Estimates, from a fitted model

# ML-estimated volume per atom [Å³/atom]; ML-estimated formation energy [eV/atom]
Na1 O8 P2 U1 13.67 -2.8
ThMn4Ga8 16.05 -0.30
ThCr2Si2-type NpFe$_2$Ge$_2$ 16.46 -0.38
Tb2Th9Si4Sn6Pd4 24.9 -0.9
Cs4 I10 Na2 Po1 45.9 -1.2
PuS2O6 14.54 -2.1
Ge9 Ni2 Np2 Zn6 17.32 -0.30
As7 Pd12 U2 16.52 -0.59